Estimated by a model fitted to DFT

{"formula": "hexagonal NbB2 (10-11)/hexagonal SrAs (10-10) interface", "xc": "surrogate r2SCAN+rVV10", "remark": "this method failed a lab check: work of separation", "work of separation [J/m²]": 1.74}